Machine-learning estimates, not calculations

At the ML-estimated r2SCAN+rVV10 level, an orthorhombic Hf<sub>3</sub>AlN(001)/Heusler Co<sub>2</sub>FeGa(100) stack shows a work of separation W<sub>sep</sub> of 4.42 J m-2. According to ML-estimated r2SCAN+rVV10, a C15 NdPt<sub>2</sub>(110)/tetragonal TiAl(001) stack has a work of separation W<sub>sep</sub> of 4.29 J m-2. According to ML-estimated r2SCAN+rVV10, a C15 YNi<sub>2</sub>(110)/1:2 ordered perovskite Ba<sub>3</sub>MgNb<sub>2</sub>O<sub>9</sub>(11-20) stack (remark: this method failed a lab check: work of separation) has a work of separation W<sub>sep</sub> of 1.88 J m-2. At the ML-estimated r2SCAN+rVV10 level, a hexagonal NiAs(10-11)/orthorhombic Y<sub>4</sub>C<sub>5</sub>(100) stack shows a work of separation W<sub>sep</sub> of 2.14 J m-2. At the ML-estimated r2SCAN+rVV10 level, P63/mmc Ti3SiC2(0001) on Pm-3m K3OI(100) (remark: this method failed a lab check: work of separation) shows a work of separation W<sub>sep</sub> of 2.38 J m-2. At the ML-estimated r2SCAN+rVV10 level, a tetragonal PdHg(101)/rhombohedral KHoS<sub>2</sub>(10-14) stack (remark: this method failed a lab check: work of separation) shows a work of separation W<sub>sep</sub> of 0.82 J m-2. At the ML-estimated r2SCAN+rVV10 level, a tetragonal Ta<sub>3</sub>B<sub>2</sub>(110)/tetragonal Nb<sub>21</sub>S<sub>8</sub>(100) stack shows a work of separation W<sub>sep</sub> of 4.41 J m-2. According to ML-estimated r2SCAN+rVV10, Pm-3m VIr3(100) on Pm-3m NiAl(110) has a work of separation W<sub>sep</sub> of 4.67 J m-2. At the ML-estimated r2SCAN+rVV10 level, a rhombohedral Sr<sub>2</sub>NI(0001)/tetragonal Sr<sub>4</sub>P<sub>2</sub>O(101) stack shows a work of separation W<sub>sep</sub> of 0.33 J m-2. At the ML-estimated r2SCAN+rVV10 level, a cubic DyH<sub>2</sub>(111)/orthorhombic Cu<sub>3</sub>Sn(021) stack shows a work of separation W<sub>sep</sub> of 1.75 J m-2. According to ML-estimated r2SCAN+rVV10, Cu(001) on C(110) (diamond structure) (remark: this method failed its lab check) has a work of separation W<sub>sep</sub> of 3.29 J m-2. At the ML-estimated r2SCAN+rVV10 level, an orthorhombic BaAg<sub>2</sub>(011)/hexagonal MoSe<sub>2</sub>(0001) stack (remark: this method failed a lab check: work of separation) shows a work of separation W<sub>sep</sub> of 0.77 J m-2. According to ML-estimated r2SCAN+rVV10, an enargite-type Cu<sub>3</sub>PSe<sub>4</sub>(010)/tetragonal SrS<sub>2</sub>(100) stack has a work of separation W<sub>sep</sub> of 0.88 J m-2. According to ML-estimated r2SCAN+rVV10, an α-Cr<sub>2</sub>O<sub>3</sub>(01-12)/monoclinic InTaO<sub>4</sub>(010) stack has a work of separation W<sub>sep</sub> of 2.05 J m-2. At the ML-estimated r2SCAN+rVV10 level, a MAX-phase Zr<sub>2</sub>InN(10-10)/fcc Ni(100) stack shows a work of separation W<sub>sep</sub> of 2.64 J m-2. At the ML-estimated r2SCAN+rVV10 level, a bcc W(110)/TiSi<sub>2</sub>(021) [Cmcm] stack shows a work of separation W<sub>sep</sub> of 4.32 J m-2.